C7H7Cl2CuTaO [P-1] by ML-r²SCAN+rVV10 shifted to the HSE06 gap -> direct contribution to the absorption coefficient at 589 nm 0.0 per μm
Na2BeF4 (sodium tetrafluoroberyllate) [P2_1/c] by ML-r²SCAN shifted to the HSE06 gap -> direct contribution to the absorption coefficient at 589 nm 0.0 per μm
Bi1 O7 Y3 [R-3c] by ML-r²SCAN shifted to the HSE06 gap -> direct contribution to the absorption coefficient at 589 nm 0.0 per μm
C12H8Cl2N4Cd [Fdd2] by ML-r²SCAN+rVV10 shifted to the HSE06 gap -> direct contribution to the absorption coefficient at 589 nm 0.0 per μm
C20H32Cl9In3Sb4 [P1] by ML-r²SCAN+rVV10 shifted to the HSE06 gap -> direct contribution to the absorption coefficient at 589 nm 0.0 per μm
elpasolite Cs2NaTbCl6 by ML-r²SCAN+rVV10 shifted to the HSE06 gap -> direct contribution to the absorption coefficient at 589 nm 0.0 per μm
Al1 Ho1 Li2 Mg2 S6 [P-1] by ML-r²SCAN shifted to the HSE06 gap -> direct contribution to the absorption coefficient at 589 nm 0.0 per μm
Cu1 O4 Rb2 V1 [Cmc2_1] by ML-r²SCAN shifted to the HSE06 gap -> direct contribution to the absorption coefficient at 589 nm 0.0 per μm
Ac1 Bi1 O1 Se2 [P4/nmm] by ML-r²SCAN+rVV10 shifted to the HSE06 gap -> direct contribution to the absorption coefficient at 589 nm 50.1 per μm
KLuP4O12 [P21] by ML-r²SCAN shifted to the HSE06 gap -> direct contribution to the absorption coefficient at 589 nm 0.0 per μm
Al2 F9 Sc1 [P-3m1] by ML-r²SCAN shifted to the HSE06 gap -> direct contribution to the absorption coefficient at 589 nm 0.0 per μm
Al3 Cr1 Se6 [Pnnm] by ML-r²SCAN+rVV10 shifted to the HSE06 gap -> direct contribution to the absorption coefficient at 589 nm 1.2 per μm
Ca2 F7 K3 [I4/mmm] by ML-r²SCAN shifted to the HSE06 gap -> direct contribution to the absorption coefficient at 589 nm 0.0 per μm
F7 Mg1 Tl1 Zr1 [P2_1] by ML-r²SCAN shifted to the HSE06 gap -> direct contribution to the absorption coefficient at 589 nm 0.0 per μm
La8F12BrN3O3S [P21] by ML-r²SCAN+rVV10 shifted to the HSE06 gap -> direct contribution to the absorption coefficient at 589 nm 0.0 per μm
Na3GaSb2 [Ibam] by ML-r²SCAN+rVV10 shifted to the HSE06 gap -> direct contribution to the absorption coefficient at 589 nm 20.0 per μm
C17H16BrFO [P2_1] by ML-r²SCAN+rVV10 shifted to the HSE06 gap -> direct contribution to the absorption coefficient at 589 nm 0.0 per μm
Eu2Sn2O7 [P21/c] by ML-r²SCAN shifted to the HSE06 gap -> direct contribution to the absorption coefficient at 589 nm 0.0 per μm
Mg24 Ni7 O32 Zn1 [P2_12_12] by ML-r²SCAN+U shifted to the HSE06 gap -> direct contribution to the absorption coefficient at 589 nm 0.0 per μm
Cd1 Mg2 S1 Si1 Te3 [Cm] by ML-r²SCAN shifted to the HSE06 gap -> direct contribution to the absorption coefficient at 589 nm 0.5 per μm
Ta4Rh5As5 [Pmn21] by ML-r²SCAN shifted to the HSE06 gap with spin–orbit coupling -> direct contribution to the absorption coefficient at 589 nm 14.1 per μm
Br15 Ca10 Pa1 Sb3 [C2/c] by ML-r²SCAN+rVV10 shifted to the HSE06 gap -> direct contribution to the absorption coefficient at 589 nm 0.7 per μm
Li(H2S)(SH) [C2/m] by ML-r²SCAN+rVV10 shifted to the HSE06 gap -> direct contribution to the absorption coefficient at 589 nm 0.0 per μm
LiHCO2 [Cmcm] by ML-r²SCAN shifted to the HSE06 gap -> direct contribution to the absorption coefficient at 589 nm 0.0 per μm